Estimates for ideal, clean interfaces

We ran surrogate r²SCAN+rVV10 on Ru (10-11) (P6_3/mmc)/MoS2 (0001) (R3m) (remark: this method failed a lab check: work of separation) and found that its work of separation is 1.71 J/m².

When ScRh3 (100) (Pm-3m)/SrHCl (001) (P4/nmm) is calculated with surrogate r²SCAN+rVV10 (remark: this method failed a lab check: work of separation), the work of separation is 0.83 J/m².

We ran surrogate r²SCAN+rVV10 on Ag (100) (Fm-3m)/Mo2C (111) (Pbcn) and found that its work of separation is 2.53 J/m².

We ran surrogate r²SCAN+rVV10 on ZrO2 (210) (Pca2_1)/CaNb2O6 (100) (Pbcn) and found that its work of separation is 1.61 J/m².

We ran surrogate r²SCAN+rVV10 on Pt (111) (Fm-3m)/Cu2ZnSiTe4 (110) (I-42m) (remark: this method failed a lab check: work of separation) and found that its work of separation is 1.49 J/m².

When LaCuO3 (01-12) (R-3c)/ZnIn2Te4 (001) (I-4) is calculated with surrogate r²SCAN+rVV10 (remark: this method failed a lab check: work of separation), the work of separation is 1.36 J/m².

We ran surrogate r²SCAN+rVV10 on MgH2 (110) (P4_2/mnm)/CaIr2P2 (0001) (P3_221) and found that its work of separation is 1.27 J/m².

We ran surrogate r²SCAN+rVV10 on GaS (0001) (P6_3/mmc)/ZnF2 (100) (P4_2/mnm) and found that its work of separation is 0.31 J/m².

We ran surrogate r²SCAN+rVV10 on YRh2 (111) (Fd-3m)/Mg (0001) (P6_3/mmc) and found that its work of separation is 2.35 J/m².

When YTaO4 (010) (P2/c)/AlN (0001)A (P6_3mc) is calculated with surrogate r²SCAN+rVV10, the work of separation is 1.73 J/m².

When Fm-3m GdSb(100) on R-3m B6P(10-11) is calculated with surrogate r²SCAN+rVV10 (remark: this method failed a lab check: work of separation), the work of separation is 2.28 J/m².

We ran surrogate r²SCAN+rVV10 on Pm-3m PdCu3(111) on Pbcn W2C(010) and found that its work of separation is 4.09 J/m².